{"formula": "Hg(BrO3)2·H2O", "sg": "C2/c", "xc": "ML-r²SCAN", "hole effective mass mp* [m₀]": 4.9}
{"formula": "Tl₃Ge₂PaS₆", "sg": "P1", "xc": "ML-r2SCAN+rVV10", "hole effective mass mp* [m₀]": 1.41}
{"formula": "Fr₂LiMgTlSb₂", "sg": "P6₃mc", "xc": "ML-r2SCAN+rVV10", "hole effective mass mp* [m₀]": 0.63}
{"formula": "Ba₃SrRuO₆", "sg": "R3̄c", "xc": "ML-r²SCAN", "hole effective mass mp* [m₀]": 4.4}
{"formula": "Sr₂CaPN", "sg": "P4/mmm", "xc": "ML-r²SCAN", "hole effective mass mp* [m₀]": 0.42}
{"formula": "Cs₄Sr₆Bi₄Pb₉", "sg": "P1̄", "xc": "ML-r²SCAN", "hole effective mass mp* [m₀]": 0.85}
{"formula": "RbAgLiBr3", "sg": "C2/m", "xc": "ML-r2SCAN+rVV10", "hole effective mass mp* [m₀]": 1.79}
{"formula": "K₂Tl₂SnBr₆", "sg": "C2/m", "xc": "ML-r2SCAN+rVV10", "hole effective mass mp* [m₀]": 1.69}
{"formula": "Ba₃WN₄", "sg": "C2/c", "xc": "ML-r²SCAN", "hole effective mass mp* [m₀]": 5.4}
{"formula": "Na₂Zn(OH)₄", "sg": "P2₁/c", "xc": "ML-r²SCAN", "hole effective mass mp* [m₀]": 10.5}
{"formula": "BaLaZnRuO₆", "sg": "P1", "xc": "ML-r²SCAN", "hole effective mass mp* [m₀]": 4.8}
{"formula": "Ba₂TaVS₆", "sg": "P3̄", "xc": "ML-r²SCAN", "hole effective mass mp* [m₀]": 2.21}
{"formula": "Rb3Tl3CaCl8", "sg": "R-3m", "xc": "ML-HSE06 with spin-orbit coupling where it matters, averaged at 300 K, over all directions", "avg. mh* at the HSE06 level [m₀]": 2.72}
{"formula": "K2AgCrCl6", "sg": "Fm-3m", "xc": "ML-r2SCAN+U+rVV10", "hole effective mass mp* [m₀]": 1.08}
{"formula": "SrIrBr₅", "sg": "C2/c", "xc": "ML-r²SCAN", "hole effective mass mp* [m₀]": 2.70}
{"formula": "CsMgPuTe3", "sg": "Cmcm", "xc": "ML-r2SCAN+rVV10", "hole effective mass mp* [m₀]": 1.24}
{"formula": "K₂LiNb₂Ag₃Se₈", "sg": "Ama2", "xc": "ML-r2SCAN+rVV10", "hole effective mass mp* [m₀]": 1.31}
{"formula": "ZnTi2Pd2O7", "sg": "C2/c", "xc": "ML-r2SCAN+rVV10", "hole effective mass mp* [m₀]": 3.05}
{"formula": "RbK₅I₆", "sg": "Imm2", "xc": "ML-r2SCAN+rVV10", "hole effective mass mp* [m₀]": 2.36}
{"formula": "FrSc₃V₂Sb₆O₂₀", "sg": "P1̄", "xc": "ML-r²SCAN", "hole effective mass mp* [m₀]": 10.3}
{"formula": "CuGaMo₂O₈", "sg": "P2/c", "xc": "ML-r²SCAN", "hole effective mass mp* [m₀]": 3.5}
{"formula": "Ba7SrGe8O24", "sg": "Pccm", "xc": "ML-r2SCAN+rVV10", "hole effective mass mp* [m₀]": 5.2}
{"formula": "KSnBr₃", "sg": "Pnma", "xc": "ML-r2SCAN+rVV10", "hole effective mass mp* [m₀]": 0.94}
{"formula": "CaMg₁₄ZnO₁₆", "sg": "Pmmm", "xc": "ML-r2SCAN+U", "hole effective mass mp* [m₀]": 1.59}